crystal & method & n-type barrier height [eV] \\
\hline
Sb(0001) on ThO2(110) (fluorite structure) & ML-r2SCAN+rVV10 with HSE06 band edges & 4.56 \\
Au(001) on top of Na$_2$O(111) & ML-r2SCAN+rVV10 with HSE06 band edges & 2.60 \\
RuAl(110) on top of SnO$_2$(100) & ML-r2SCAN+rVV10 with HSE06 band edges & -0.36 \\
Cr(110) on top of NaTaO$_3$(120) & ML-r2SCAN+rVV10 with HSE06 band edges & 0.00 \\